ML estimates (not simulated directly)

With ML-DFT (r2SCAN), we obtain for Ba$_{2}$CaC$_{6}$O$_{6}$N$_{6}$ (R$\bar{3}$) an effective mass of electrons of 3.3 mₑ.
Calculations on the (11-20) surface of CuMgGe2AlO5 (R3m) with ML-DFT (r2SCAN) yield an IP of 4.68 eV.
With ML-hybrid DFT (HSE06), we obtain for KNaLiBiO$_{4}$ (P2/c) a predicted energy band gap of 2.82 eV.
With ML-r²SCAN+rVV10, we obtain for Cs3Rb5H8 (R-3m) an effective mass of electrons of 0.50 mₑ.
Calculations on a single Ge ↔ Ta site swap in TlGe$_{3}$TaO$_{9}$ (P$\bar{6}$c2) (charge: 0) with ML-DFT (r2SCAN) yield an E$_{f}$ (close antisite pair) of 1.42 eV.
Calculations on Ta(110) bonded to WO$_{3}$(010) with ML-r²SCAN+rVV10 with HSE06 band edges yield an electron Schottky barrier of -0.17 eV.
Calculations on Na$_{2}$LiSb (Cmcm) with ML-r²SCAN+rVV10 (remark: without LO-TO splitting) yield a top zone-centre optical mode of 368 1/cm.
Calculations on Ca vacancy migration in CaY$_{2}$HfSe$_{6}$ (C2/m) (ion charge: 1, path: the easiest) with ML-r²SCAN on a learned potential's paths yield a migration barrier E$_{m}$ of 1.41 eV.
With ML-DFT (r2SCAN), we obtain for Ac$_{4}$PtZn$_{3}$ (Pmmm) a formation energy of -0.50 eV atom⁻¹.
With ML-r²SCAN and r²SCAN+rVV10, we obtain for AuP$_{2}$NH$_{2}$Br (P$\bar{1}$) a low-frequency dielectric constant of 7.3.
Calculations on the rhombohedral AlF$_{3}$(11$\bar{2}$0)/foordite SnNb$_{2}$O$_{6}$(100) heterojunction with ML-r²SCAN+rVV10 with HSE06 band edges yield a VBM of AlF$_{3}$ relative to SnNb$_{2}$O$_{6}$ of -6.94 eV.
With ML-r²SCAN+rVV10 with HSE06 band edges, we obtain for Pbcn Mo2C(010) on P4mm PbTiO3(100) (remark: this method failed a lab check) an electron Schottky barrier of 0.46 eV.
With ML-DFT (r2SCAN), we obtain for an isolated Co solute atom in fcc elemental barium a heat of solution ΔH$_{sol}$ from the pure element of 1.31 eV.
With ML-r²SCAN+rVV10, we obtain for Ba$_{7}$Sb$_{2}$Te$_{4}$ (P1) an effective mass of a hole (m*$_{h}$) of 1.17 mₑ.
Calculations on Rh(111) on CoSi(110) (FeSi structure) with ML-r²SCAN+rVV10 (remark: this method failed a lab check) yield a W$_{sep}$ of 4.32 J/m^2.
With ML-HSE06+SOC, we obtain for AlP/Al0.25Ga0.75As0.3125P0.6875 on GaAs(001) (remark: this method failed a lab check) a CBM of Al$_{0.25}$Ga$_{0.75}$As$_{0.3125}$P$_{0.6875}$ relative to AlP of 0.44 eV.
Calculations on Zr2TiAl (Fm-3m) with ML-DFT (r2SCAN) yield a predicted energy band gap of 0.00 eV.
With ML-DFT (r2SCAN), we obtain for La$_{2}$PdAgZn(10$\bar{1}$) (P2$_{1}$/m) a work function Φ of 2.92 eV.
With ML-DFT (r2SCAN), we obtain for amorphous Co59Fe26B15 (remark: a learned potential made the glass; the modulus is about 15% above a fully relaxed glass's) a modulus of elasticity of 169 GPa.
Calculations on P-4m2 CdZnTe2(001) [zincblende (100)] on F-43m ErAuSn(100) with ML-r²SCAN+rVV10 with HSE06 band edges (remark: 4f levels left out) yield a VBM of CdZnTe$_{2}$ relative to ErAuSn of -1.22 eV.
With ML-DFT (r2SCAN), we obtain for BaLaLuTiO6 (Pc) a formation energy of -3.60 eV atom⁻¹.
With ML-DFT (r2SCAN), we obtain for AlNbTe(100) (I4$_{1}$32) a work function Φ of 4.37 eV.
With an ML model of a dielectric-dependent hybrid+SOC, we obtain for β-In0.5Ga1.5O3/β-Ga2O3 on β-Ga2O3(010) (remark: this method failed a lab check) a CBM of β-Ga$_{2}$O$_{3}$ relative to β-In$_{0.5}$Ga$_{1.5}$O$_{3}$ of 0.50 eV.
With ML-DFT (r2SCAN), we obtain for glassy In$_{0.85}$W$_{0.15}$O$_{1.255}$N$_{0.314}$ (remark: a learned potential made the glass) a low-frequency dielectric constant of 19.8.